Properties predicted by machine learning for known or invented materials (not calculations):

a-Hf₀.₅₆Al₀.₃₄Zr₀.₁Ox
functional: ML-r2SCAN+rVV10
remark: a learned potential made the glass
ΔEf: -3.58 eV/atom

Bi₂MoO₆(100) (Pca2₁) with a KLaO₂(0001) (R-3m) overlayer
functional: ML-r2SCAN+rVV10 with HSE06 band edges
valence band offset ΔEv (positive if lower in Bi₂MoO₆): 1.92 eV

a-Al-Si-Sn-B-O-N (cation ratio Al:Si:Sn:B = 49:38:7:6, N/(N+O) = 0.95)
functional: ML-r2SCAN meta-GGA
remark: a learned potential made the glass
static dielectric constant: 10.4

Al₄RhNi₁₅ (P4/nmm), (0 0 1) surface plane
functional: an ML model of the study of adsorption in HSE06+D4 (starting from r2SCAN's structures)
E_ads of H₂O (HSE06+D4): -0.62 eV

P6/mmm ZrB2(0001) on Pnma BiF3(010)
functional: ML-r2SCAN+rVV10 with HSE06 band edges
remark: this method failed a lab check
barrier height ΦBn: 1.71 eV

TlScIn2Cl6 (R-3), at 300 K
functional: ML-r2SCAN+rVV10
isotopically pure lattice thermal conductivity: 0.37 W/(m K)

ScYS₃ (Pnma), (1 2 1) surface plane, from the bulk band edges
functional: ML-r2SCAN meta-GGA
ionization energy: 6.27 eV

Bi (elemental bismuth) (Fm-3m), single aluminum impurity atom
functional: ML-r2SCAN meta-GGA
E_sol relative to the pure solute element: 0.61 eV

PdSi contact on O-terminated diamond(100)
functional: ML-r2SCAN with HSE06 band edges
remark: this method failed a lab check
barrier height ΦBn: 2.96 eV

CoCuBi₂O₆ (Pnma)
functional: ML-r2SCAN+U
remark: without LO-TO splitting
highest-frequency Γ mode without LO–TO splitting: 642 cm-1

Nb2MoMn (Fm-3m)
functional: ML-r2SCAN meta-GGA
plasma energy: 5.50 eV

Bi₄Mg₂Sr₃ (P4nc)
functional: ML-HSE06 hybrid DFT
predicted energy band gap: 0.00 eV

Na2ZnGe2O6 (Cc)
functional: ML-r2SCAN meta-GGA
high-frequency dielectric constant ε∞: 2.80

KCN (potassium cyanide) (Cmc2₁), Zr-on-C substitution
functional: ML-r2SCAN with HSE06 band edges
remark: further charges may be stable
ε(+1/0) − Ev: 3.43 eV

C₁₈H₂₀N₂O₄S₂ (P-1), neutral vacancy on the O sublattice, O-rich
functional: ML-r2SCAN meta-GGA
defect formation energy: 2.18 eV

CdCl₂(0001) (R-3m) deposited on HfB₂(11-20) (P6/mmm)
functional: ML-r2SCAN+rVV10
remark: this method failed a lab check
separation work: 0.54 J/m^2

Pt(111) (Fm-3m)/BaTiO₃(110) (P4mm) contact
functional: ML-r2SCAN+rVV10 with HSE06 band edges
remark: this method failed a lab check
barrier height ΦBn: 0.51 eV

Ti₁₃P₁₀W₄N₅O₄ (I4₁md), (1 0 0) surface plane
functional: ML-r2SCAN meta-GGA
surface energy σ: 1.57 J/m^2

TiMgLaN₃ (C2/c)
functional: ML-HSE06 hybrid DFT
predicted energy band gap: 2.23 eV

Rh₃Ir₂₁Y₈ (R-3m)
functional: ML-PBEsol + spin-orbit coupling
room-temperature resistivity: 132 μΩ-cm

cobalt containing dissolved bismuth at 700 kelvin
functional: ML-r2SCAN meta-GGA
free energy change per solute atom on segregation from the bulk to grain boundaries: -1.06 eV

CaZn3S4 (P-421m), interstitial S
functional: an ML model of the study of a defect (r2SCAN+rVV10, against HSE06's band edges)
remark: further charges may be stable
defect formation energy E_f (EF at midgap, most favorable chemical potentials): 0.96 eV

ZnS₀.₈₇₅Se₀.₁₂₅/MgTe heterostructure (substrate: GaAs(001))
functional: ML-HSE06 + spin-orbit coupling
remark: this method failed a lab check
conduction band offset ΔEc (positive if lower in ZnS₀.₈₇₅Se₀.₁₂₅): 0.35 eV

SnCaKON (P1)
functional: ML-r2SCAN+rVV10
rigidity modulus: 22.6 GPa

TiNa₈Se₆ (Pmn2₁)
functional: ML-r2SCAN meta-GGA
average electron effective mass: 11.7 m0

Li3NiCrAlMo2O8 (C222)
functional: ML-r2SCAN+U
compression modulus: 166 GPa

Tb3Cu3AlSi2 (Cmc21)
functional: ML-r2SCAN meta-GGA
remark: 4f levels left out
predicted energy band gap: 0.00 eV

Pr4Ga2O9 (P21/c)
functional: ML-HSE06, on the structure from r2SCANh
HSE06 electronic dielectric constant: 3.59

Co₅Mn₄Ti₈Hf₁₅B₈ (P3m1), (01-12) surface plane
functional: ML-RPBE
ΔE_H (RPBE): -1.04 eV

La₀.₅Bi₀.₅Al₀.₅Sc₀.₅O₃/Y₀.₅Bi₀.₅ScO₃ heterostructure (substrate: BaSn₀.₇₅Ge₀.₂₅O₃(001))
functional: an ML model of a dielectric-dependent hybrid + spin-orbit coupling
remark: this method failed a lab check
valence band offset ΔEv (positive if lower in Y₀.₅Bi₀.₅ScO₃): -0.28 eV

Hf3Al15Co16Ge2B (P4mm)
functional: ML-r2SCAN meta-GGA
heat of formation: -0.50 eV/atom

Ga(010)/single-layer α-In₂Se₃ (tetrahedral In down) contact
functional: ML-r2SCAN+rVV10 with HSE06 band edges
remark: this method failed a lab check
barrier height ΦBn: 0.32 eV